Surrogate-model predictions for real and hypothetical materials (not first-principles results).

compound & functional & E$_{c}$ − E$_{F}$ at the interface [eV] \\
\hline
Mo(110) on top of Sb$_{2}$O$_{3}$(100) (valentinite type) & ML-r2SCAN+rVV10 with HSE06 band edges & 1.1 \\